Neural-network predictions for possibly hypothetical materials:

Within ML-hybrid DFT (HSE06), melt-quenched amorphous Ge₁₇Si₂₀Se₆₃ (at.%) (remark: a learned potential made the glass) is found to have a predicted gap without tail states of 2.5 eV.

Within ML-r2SCAN+rVV10 with HSE06 band edges, 1L MoTe₂/Pt(111) (remark: this method failed a lab check) is found to have an electron barrier of 0.9 eV.

the RuZr/a-HfSiO₄ interface was studied in ML-DFT (r2SCAN) (remark: a learned potential made the glass), where its unrelaxed work of separation equals 2.3 J/m².

melt-quenched amorphous (Al₂O₃)₀.₂₀₁(SiO₂)₀.₃₉(MgO)₀.₃₉(Y₂O₃)₀.₀₁₈ was studied in an ML model of a learned potential, where its density equals 2.8 g/cm³.

Within ML-r2SCAN+rVV10, La₆P₂TeS₃ (C2/m, No. 12) is found to have a formation energy of -2.2 eV/atom.

a-Sn₀.₆Ge₀.₄O₂/4H-SiC was studied in ML-r2SCAN with hybrid band edges (remark: a learned potential made the glass; this method failed a lab check), where its electron barrier equals -1.6 eV.

the cubic BaF₂(111)/cubic Cu₃NbSe₄(100) interface was studied in ML-r2SCAN+rVV10 with HSE06 band edges, where its valence offset (film less substrate) equals -4.0 eV.

Within ML-r2SCAN with hybrid band edges, a-Ga₀.₅Si₀.₅O₁.₀₇N₀.₄₆/1L MoTe₂ (remark: a learned potential made the glass; this method failed a lab check) is found to have an electron barrier of 0.6 eV.

melt-quenched amorphous (La₂O₃)₀.₃₀₂(SiO₂)₀.₄₁₃(In₂O₃)₀.₁₅₉(Al₂O₃)₀.₁₂₇ was studied in ML-DFT (r2SCAN) (remark: a learned potential made the glass), where its formation energy equals -3.1 eV/atom.

amorphous S12Si9Te79 was studied in ML-r2SCAN+D3 (remark: a learned potential made the glass), where its predicted gap without tail states equals 1.0 eV.

O diffusion via vacancies in TlHgO (C2/m, No. 12) (ion charge: -2, path: the easiest) was studied in ML-r2SCAN on a learned potential's paths, where its migration barrier equals 0.7 eV.

ZnSc₂CrO₆ (C2/c, No. 15) (300 K) was studied in ML-r2SCAN+U, where its isotopically pure lattice thermal conductivity equals 6 W/(m K).

Within ML-DFT (r2SCAN), AgZn on In2AsP(001) is found to have an interface energy of 0.6 J/m².

a-Co₄₁Fe₂₆B₂₂P₁₁ (at.%) was studied in ML-DFT (r2SCAN) (remark: a learned potential made the glass; the modulus is about 15% above a fully relaxed glass's), where its Young's modulus equals 185 GPa.

Within ML-DFT (r2SCAN), Na6U5Ag9N15 (P21/c) is found to have a shear modulus of 33 GPa.

Within ML-r2SCAN+rVV10 with HSE06 band edges, zircon-type TbVO₄(100) contacted by fcc Cu(111) (remark: this method failed a lab check; 4f levels left out) is found to have an electron barrier of 0.4 eV.

Within ML-DFT (r2SCAN), TiNb₂ (Fd3̄m, No. 227) is found to have a mean linear thermal expansion at 300 K of 7 ppm/K.

Within ML-DFT (r2SCAN), Sr₂Al₁₁Zn₁₁Ag₂ (P2/m, No. 10) is found to have a predicted band gap of 0.0 eV.

amorphous Ni46W37Zr17 was studied in ML-DFT (r2SCAN) (remark: a learned potential made the glass), where its formation energy equals 0.1 eV/atom.

Mg3ZnO4 (P-6m2) was studied in ML-r2SCAN+U (remark: without LO-TO splitting), where its highest zone-center phonon frequency equals 628 cm-1.

Within ML-DFT (r2SCAN), melt-quenched amorphous (SiO₂)₀.₅₇₁(Y₂O₃)₀.₁₉(MgO)₀.₂₃₈ (remark: a learned potential made the glass) is found to have a predicted gap with tail states of 4.6 eV.

YC2 on c-BN(110) was studied in ML-r2SCAN with HSE06 band edges (remark: this method failed a lab check), where its electron barrier equals 2.2 eV.

Cu on Mg's site in LaMg2NbN4 (Pmn21) was studied in ML-DD-RSH-CAM (remark: further charges may be stable), where its transition level above valence band (+1/0) equals 0.9 eV.

the hexagonal Ta₄AlC₃(0001)/cubic MgPd(111) interface was studied in ML-r2SCAN+rVV10 (remark: this method failed a lab check), where its work of separation equals 3.6 J/m².

Cu₃CoS₄ (I4̄2m, No. 121) was studied in ML-DFT (r2SCAN), where its bulk modulus equals 89 GPa.

Within ML-DFT (r2SCAN), Li₂B₃O₄N (I4̄m2, No. 119) is found to have a static dielectric constant of 8.

Within ML-DFT (PBEsol), Ta₄MnNi₂ (Cmmm, No. 65) is found to have a shear modulus of 96 GPa.

A neutral vacancy on the O sublattice (V_O) in Te₂SeO₃ (P3m1, No. 156) (at the O-rich extreme) was studied in ML-r2SCAN+rVV10, where its formation energy equals 2.1 eV.

amorphous Nb81Ni19 oxynitride with 48% N was studied in ML-r2SCAN+rVV10 (remark: a learned potential made the glass), where its density equals 5.2 g/cm³.

Ni₂AsPt₂ (Fmm2, No. 42) was studied in ML-hybrid DFT (HSE06), where its predicted band gap equals 0.0 eV.

Within ML-r2SCAN+rVV10, 1L α-In₂Se₃ (octahedral In down)/AuAl₂(111) is found to have a unrelaxed work of separation of 1.4 J/m².

Within ML-r2SCAN+rVV10, H₁₅Se₄₅S₁₀I₂Br₃O₅ (P1̄, No. 2) is found to have a mean electron effective mass of 2.6 m_e.